# ML estimates

[ML-r²SCAN+rVV10] Cu(TeO3)2·2H2O (P21/c): G-modulus = 26.7 GPa
[ML-DFT-r2SCAN] PtAgKCl6 (P312): estimated VBM–CBM gap = 1.70 eV
[ML-r²SCAN+rVV10] Ru(0001)–1L-WSe2 interface: unrelaxed work of adhesion = 1.30 J/m2
[ML-DFT-r2SCAN] W6LaN9 (P-62m), neutral vacancy on the nitrogen sublattice, in the nitrogen-rich limit: formation enthalpy = 2.48 eV
[ML-DFT-HSE06] Ti3Al2BaO10 (Amm2): estimated VBM–CBM gap = 4.30 eV
[ML-DFT-HSE06] amorphous As67Ta27Sc6 oxynitride with 39% N (remark: a learned potential made the glass): estimated band gap including tail states = 3.04 eV
[an ML model of a learned potential] amorphous Sb0.14Te0.48Se0.16S0.22: ρ = 5.04 g/cm3
[ML-r²SCAN, quasi-harmonic to first order] BiSrCs (Pnma): average linear CTE at 300 K (r2SCAN) = 21.1 10⁻⁶/K
[ML-DFT-r2SCAN] ZnSb2Al (P4/mmm): formation energy from the elements = 0.09 eV atom⁻¹
[ML-DFT-HSE06] CdV3Li3P2O12 (101) surface (I41/a), from the bulk band edges: ionization potential (IP) = 4.98 eV
[ML-DFT-r2SCAN] ZnBePtPd (210) surface (F-43m): E_surf = 1.69 J/m2
[ML-DFT-r2SCAN] PmAl3 (Pmm2): plasma frequency = 3.77 eV
[ML-r²SCAN on a learned potential's paths] VZrAgSe4 (Imma), silver vacancy hopping, path: the easiest: migration barrier = 0.44 eV
[ML-DFT-r2SCAN] VRuRhPt (Pmmm): formation energy from the elements = -0.40 eV atom⁻¹
[ML-r²SCAN with HSE06 band edges] ordered TaAlZn0.4Cd0.6O5 (C2/c), magnesium incorporated on the aluminum sublattice (remark: further charges may be stable): transition level ε(0/-1) measured from the VBM = 1.00 eV
[ML-DFT-r2SCAN] Zr3Ag/a-Al2O3 interface (remark: a learned potential made the glass): unrelaxed W_sep = 2.52 J/m2
[ML-DFT-r2SCAN] PdHo2BaO5 (100) surface (Pnma) (remark: 4f levels left out): ionization potential (IP) = 3.75 eV
[ML-r²SCAN+rVV10] amorphous In74Sc26 oxide (remark: a learned potential made the glass): ρ = 6.16 g/cm3
[ML-DFT-r2SCAN] LaIr2 (Immm), (001) surface: work function φ = 2.32 eV
[ML-PBEsol+U] HgRuTeO6 (C2/c) (remark: without LO-TO splitting): maximum zone-center phonon frequency (no LO-TO splitting) = 678 cm-1
[ML-r²SCAN+rVV10] Be6Cu2Pd (211) surface (Imma): work function φ = 4.85 eV
[ML-DFT-r2SCAN] film of La4Sb3 on 3C-SiC(110): interfacial energy = 1.92 J/m2
[ML-DFT-HSE06] yttrium(III) selenide (Fddd), iodine incorporated on the selenium sublattice (remark: further charges may be stable): transition level ε(0/-1) measured from the VBM = 2.46 eV
[ML-DFT-HSE06] Ge2Sb2As4O13 (Pba2): static ε_r = 8.1
[ML-r²SCAN+rVV10] Cu(001) coating on Y2SiO5(001) (remark: this method failed a lab check): interface separation energy = 1.00 J/m2
[ML-r²SCAN+rVV10 with HSE06 band edges] orthorhombic PdS2(001)/antifluorite Mg2Si(110) heterointerface: valence band offset (PdS2 relative to Mg2Si) = -0.18 eV
[ML-DFT-r2SCAN] ZrWC2 (10-11) surface (P63mc): E_surf = 2.74 J/m2
[ML-DFT-HSE06] amorphous Ta40Al36La24 oxide (remark: a learned potential made the glass): estimated band gap including tail states = 5.14 eV
[ML-r²SCAN+rVV10] BaRb2Br4 (I4/mmm): hole mass = 3.21 m0
[ML-r²SCAN+rVV10 with HSE06 band edges] wolframite InNbO4(110)/tetragonal SnO2(100) heterointerface: valence band offset (InNbO4 relative to SnO2) = 0.18 eV
[ML-r²SCAN+rVV10] RhAgS2 (P-1): formation energy from the elements = -0.41 eV atom⁻¹
[ML-DFT-r2SCAN] ZrGa5Sc3O14 (P321): estimated VBM–CBM gap = 4.26 eV